Estimated by a model fitted to DFT

compound, functional, remark, work of interfacial separation [J/m^2]
Cmcm ZrSi2(001)/Fm-3m PbS(100) junction, ML-estimated r²SCAN+rVV10, this method failed a lab check: work of separation, 1.09
Im-3m W(110) on Fd-3m LaRu2(100), ML-estimated r²SCAN+rVV10, -, 4.66
Im-3m Mo(110)/I41/amd YSi2(001) junction, ML-estimated r²SCAN+rVV10, -, 3.98
Fm-3m Al(111)/I4/mcm Zr2Ni(110) junction, ML-estimated r²SCAN+rVV10, -, 3.22
Fm-3m Rh(111)/P213 PtAl(111) junction, ML-estimated r²SCAN+rVV10, -, 4.16
Fm-3m Co(111) on C2/m Pt3Si(11-1), ML-estimated r²SCAN+rVV10, -, 3.92
Fm-3m ScSb(100)/P63/mmc NiAs(10-10) junction, ML-estimated r²SCAN+rVV10, -, 0.99
Pm-3m VIr3(111) on Fm-3m Pd(111), ML-estimated r²SCAN+rVV10, -, 4.94